These calculated values have been blurred a little, so none is exact.

Question: For MoSSe monolayer (Se side down) on a Co(0001) electrode (remark: this method failed a lab check: a barrier's change between two contacts, against spectra), what is the hole injection barrier in approximate r2SCAN+rVV10 with HSE06 band edges? Answer: 1.3 eV.
The approximate r2SCAN with HSE06 band edges hole injection barrier for the Y$_{3}$Si/amorphous HfO$_{2}$ interface (remark: a learned potential made the glass; doubtful) is 5.20 eV.
When an IrTe$_{2}$ contact to Ge(110) (remark: this method failed its lab check) is treated with approximate r2SCAN with HSE06 band edges, the hole injection barrier is -0.5 eV.
Going by approximate r2SCAN+rVV10 with HSE06 band edges, the hole injection barrier for Nb$_{4}$AlC$_{3}$(0001) [P6$_{3}$/mmc]/BN(110) [F-43m] (remark: this method failed a lab check: a barrier's change between two metals on one substrate) should be 2.79 eV.
Approximate r2SCAN with HSE06 band edges predicts the hole injection barrier for the crystalline NiW/amorphous HfO$_{2}$ interface (remark: a learned potential made the glass; doubtful) to be 4.15 eV.
Based on approximate r2SCAN with HSE06 band edges, the hole injection barrier for a PdAs$_{2}$ contact to SiGe(001) (remark: this method failed its lab check) is estimated at about 0.15 eV.
The hole injection barrier obtained with approximate r2SCAN with HSE06 band edges for a LaH$_{2}$ contact to β-Ga$_{2}$O$_{3}$(100) (remark: this method failed its lab check) is about 4.25 eV.
If approximate r2SCAN with hybrid band edges is used for an amorphous Al$_{2}$Zr$_{2}$O$_{7}$/WSe$_{2}$ monolayer gate stack (remark: a learned potential made the glass; this method failed its lab check), the resulting VBO (barrier for holes) is 3.61 eV.
The approximate r2SCAN with HSE06 band edges prediction for the hole injection barrier of the largely disordered RuZr/amorphous Al$_{2}$O$_{3}$ interface, with 2 interfacial O atoms per nm² (remark: a learned potential made the glass; doubtful) is about 4.72 eV.
Approximate r2SCAN+rVV10 with HSE06 band edges | I4/m Nb5Te4(110) on R-3c LaAlO3(10-14) (remark: this method failed a lab check: a barrier's change between two metals on one substrate) | hole injection barrier | 3.77 eV
With exchange and correlation described by approximate r2SCAN+rVV10 with HSE06 band edges, the hole injection barrier for IrO$_{2}$(100) [P4$_{2}$/mnm]/CaTiO$_{3}$(001) [Pnma] (remark: this method failed a lab check: a barrier's change between two metals on one substrate) is 2.4 eV.
This section concerns a Hf$_{2}$Cu contact to Si(110) (remark: this method failed its lab check), whose hole injection barrier in approximate r2SCAN with HSE06 band edges is about 0.5 eV.
The approximate r2SCAN with HSE06 band edges functional places the hole injection barrier for a ZrB$_{12}$ contact to AlSb(001) (remark: this method failed its lab check) at 1.25 eV.
For a system consisting of a WC contact to ZnO(0001) (remark: this method failed its lab check), the approximate r2SCAN with HSE06 band edges hole injection barrier is 2.81 eV.
